formula & space group & system & method & formation energy of a pair of neighbouring anti-site defects [eV] \\
\hline
SrAlSi & P$\bar{6}$m2, #187 & one aluminum and one silicon atom with their lattice sites swapped, charge: 0 & ML-r2SCAN meta-GGA & 0.51 \\
InYLiS3 & Cmcm & In and Y on each other's sites, charge: 0 & ML-r2SCAN meta-GGA & 0.73 \\
CeNiB$_{4}$ & I4/mmm, #139 & one boron and one cerium atom with their lattice sites swapped, charge: 0 & ML-r2SCAN meta-GGA & 8.72 \\
AlTi$_{2}$Ge$_{2}$ & I4/mmm, #139 & one germanium and one titanium atom with their lattice sites swapped, charge: 0 & ML-r2SCAN meta-GGA & 2.74 \\
MoO2 & P42/mnm & O and Mo on each other's sites, charge: 0 & ML-r²SCAN+U & 11.13 \\
In$_{2}$WN$_{2}$ & R$\bar{3}$m, #166 & one tungsten and one indium atom with their lattice sites swapped, charge: 0 & ML-r2SCAN meta-GGA & 4.36 \\
NdNi2Ag3 & P6/mmm & Ag and Ni on each other's sites, charge: 0 & ML-r2SCAN meta-GGA & 0.00 \\
Ba$_{2}$ZrPbO$_{6}$ & P$\bar{1}$, #2 & one lead and one zirconium atom with their lattice sites swapped, charge: 0 & ML-r2SCAN meta-GGA & 0.38 \\
GdV & P$\bar{1}$, #2 & one vanadium and one gadolinium atom with their lattice sites swapped, charge: 0 & ML-r2SCAN meta-GGA & 1.78 \\
AlIr2O6 & Cmmm & Ir and Al on each other's sites, charge: 0 & ML-r2SCAN meta-GGA & 0.88 \\
Ti$_{2}$Pb$_{3}$Ni & R$\bar{3}$m, #166 & one nickel and one lead atom with their lattice sites swapped, charge: 0 & ML-r2SCAN meta-GGA & 1.60 \\
BaBiZn$_{4}$ & Immm, #71 & one barium and one bismuth atom with their lattice sites swapped, charge: 0 & ML-r2SCAN meta-GGA & 1.60 \\
BaIn6Sn & P4/mmm & Sn and Ba on each other's sites, charge: 0 & ML-r2SCAN meta-GGA & 1.44 \\
BiHgO2Cl & Pnma & Cl and Hg on each other's sites, charge: 0 & ML-r2SCAN meta-GGA & 2.73 \\
Y$_{3}$NiAl$_{3}$Si$_{2}$ & P$\bar{6}$2m, #189 & one nickel and one yttrium atom with their lattice sites swapped, charge: 0 & ML-r2SCAN meta-GGA & 3.76 \\
Pt$_{2}$Mg$_{3}$ & P$\bar{3}$m1, #164 & one magnesium and one platinum atom with their lattice sites swapped, charge: 0 & ML-r2SCAN meta-GGA & 2.35 \\
RuNi & Pmma, #51 & one nickel and one ruthenium atom with their lattice sites swapped, charge: 0 & ML-r2SCAN meta-GGA & 0.00 \\
PbZr$_{2}$SnSe$_{6}$ & R$\bar{3}$, #148 & one tin and one lead atom with their lattice sites swapped, charge: 0 & ML-r²SCAN+rVV10 & 0.04 \\
Ca$_{3}$Si$_{2}$Sb$_{4}$ & C2/c, #15 & one antimony and one silicon atom with their lattice sites swapped, charge: 0 & ML-r²SCAN+rVV10 & 1.78 \\
Rb9Pa3Ti4Mn2O24 & P63mc & Pa and Rb on each other's sites, charge: 0 & ML-r2SCAN meta-GGA & 2.76 \\
Ba$_{4}$PdTl$_{3}$ & P4/mmm, #123 & one palladium and one thallium atom with their lattice sites swapped, charge: 0 & ML-r2SCAN meta-GGA & 0.42 \\
Sm2ErLaAs4 & P2/m & Er and La on each other's sites, charge: 0 & ML-r2SCAN meta-GGA & 0.07 \\
Sc$_{4}$CSe & P2/m, #10 & one carbon and one selenium atom with their lattice sites swapped, charge: 0 & ML-r2SCAN meta-GGA & 0.87 \\
LaCu$_{2}$InGe & Cm, #8 & one indium and one germanium atom with their lattice sites swapped, charge: 0 & ML-r2SCAN meta-GGA & 0.20 \\
MgMoOs$_{2}$ & Fm$\bar{3}$m, #225 & one osmium and one molybdenum atom with their lattice sites swapped, charge: 0 & ML-r2SCAN meta-GGA & 0.81 \\
Sc$_{4}$ZnO & C2/c, #15 & one zinc and one scandium atom with their lattice sites swapped, charge: 0 & ML-r2SCAN meta-GGA & 1.87 \\
MgSiO3 & C2/c & Si and Mg on each other's sites, charge: 0 & ML-r2SCAN meta-GGA & 3.70 \\
BaHfSi3O9 & P-6c2 & Si and Hf on each other's sites, charge: 0 & ML-r2SCAN meta-GGA & 2.98 \\
SrZrN$_{2}$ & P4/nmm, #129 & one strontium and one zirconium atom with their lattice sites swapped, charge: 0 & ML-r2SCAN meta-GGA & 2.62 \\
SrCaNI & R3m, #160 & one calcium and one iodine atom with their lattice sites swapped, charge: 0 & ML-r2SCAN meta-GGA & 4.22 \\
MnAl & P4/mmm & Al and Mn on each other's sites, charge: 0 & ML-r2SCAN meta-GGA & 0.98 \\
Li2TiAl & Fm-3m & Al and Li on each other's sites, charge: 0 & ML-r2SCAN meta-GGA & 0.81 \\